# Machine-learning estimates for known or invented materials

| Compound | Symmetry | Functional | Remark | Predicted band gap Eg [eV] |
|---|---|---|---|---|
| Ga23Bi2As12P11 | P3m1 | ML-HSE06 | - | 0.42 |
| CaWN2 | P6_3/mmc | ML-HSE06 | - | 0.71 |
| BaCdO2 | Pnma | ML-HSE06 | - | 2.41 |
| Ta3N5 | Cmcm | ML-HSE06+D3 | - | 2.20 |
| Rb5ThS6 | C2/m | ML-HSE06 | - | 2.69 |
| Se16O31 | P1 | ML-HSE06 | - | 3.99 |
| NaNpO(GeO4) | C2/c | ML-HSE06 | - | 3.17 |
| MgCd7Te16 | P-4 | ML-HSE06 | - | 1.55 |
| MnHfF6 | C2/m | ML-HSE06 | - | 5.99 |
| Ca3SnO5 | Amm2 | ML-HSE06 | - | 4.00 |
| Tl2ZnIn2Se5 | C2221 | ML-HSE06 | - | 1.65 |
| Ca2HfH8 | P-3m1 | ML-HSE06 | - | 1.74 |
| Sr2PaO4Cl | Pbcm | ML-DD-r²SCANH | - | 6.55 |
| AgInGeS3 | Cmcm | ML-GW (G0W0@r²SCAN) | - | 1.72 |
| Sr4N2AtBr | R-3m | ML-GW (G0W0@r²SCAN) | - | 3.06 |
| La4CuGaP2F2 | P63/mmc | ML-HSE06 | - | 0.00 |
| AgDy(SeO4)2 | Pmc2_1 | ML-HSE06 | 4f levels left out | 4.06 |
| SmAgW2O8 | C2/m | ML-HSE06 | 4f levels left out | 4.37 |
| Mn3VCr2BiO12 | Ama2 | ML-HSE06 | - | 1.82 |
| Zn2MnRuO6 | I4/m | ML-HSE06 | - | 1.04 |
| AgAlAs2S6 | Fdd2 | ML-HSE06 | - | 2.58 |
| BaVCo3 | P2_1/m | ML-HSE06 | - | 0.00 |
| Sr2CrGeN4 | I-4 | ML-HSE06 | - | 2.05 |
| RbLiThTe3 | Cmcm | ML-HSE06 | - | 2.29 |